Neural-network predictions for known or invented materials (not calculations):

Formula, Symmetry, Case, Method, Remark, Result
Zn₃Mg₂SeS₄ (1 0 0) surface, I-4m2, from the bulk band edges, ML-r2SCAN, -, ionization energy 6.36 eV
Cu₂V₆Si (2 0 -1) surface, C2/m, -, ML-r2SCAN, -, work function φ 4.16 eV
alpha-aluminum, -, Mn in dilute solid solution, ML-r2SCAN, -, dissolution energy from the elemental solute -0.61 eV
Sn₂Mg₃Sr (1 0 2) surface, Pnma, -, ML-r2SCAN, -, work function φ 3.33 eV
In0.3125Ga0.6875As/ZnSe0.625Te0.375 on InP(001), -, -, ML-HSE06 + SOC, this method failed a lab check, valence band offset of In₀.₃₁₂₅Ga₀.₆₈₇₅As with respect to ZnSe₀.₆₂₅Te₀.₃₇₅ 0.46 eV
InCs₃I₄, Cmmm, -, ML-r2SCAN, -, r2SCAN electronic dielectric constant 3.24
Pt(111) on a NaTaO₃(001) (orthorhombic perovskite structure) substrate, -, -, ML-r²SCAN+rVV10 with HSE06 band edges, -, Schottky barrier height for electrons 0.95 eV
LaAl₀.₂₅Sc₀.₇₅O₃/Na₀.₅Ag₀.₅Nb₀.₂₅Sb₀.₇₅O₃ (substrate: SrSnO₃(001)), -, -, an ML model of a dielectric-dependent hybrid + SOC, this method failed a lab check, valence band offset of LaAl₀.₂₅Sc₀.₇₅O₃ with respect to Na₀.₅Ag₀.₅Nb₀.₂₅Sb₀.₇₅O₃ -0.37 eV
C₆H₁₀Ag₂Br₂N₂S₂, P-1, -, ML-r²SCAN+rVV10, -, mh 3.7 m0
MoLaY₂O₆, P2₁/c, -, ML-r²SCAN+U, -, conduction-band effective mass 2.36 m0
β-AlIn0.5Ga0.5O3/β-Al1.5Ga0.5O3 on β-Ga2O3(010), -, -, an ML model of a dielectric-dependent hybrid + SOC, this method failed a lab check, valence band offset of β-AlIn₀.₅Ga₀.₅O₃ with respect to β-Al₁.₅Ga₀.₅O₃ 0.08 eV
Sr8Ga16S31, P1, -, ML-HSE06, -, predicted bandgap energy 3.16 eV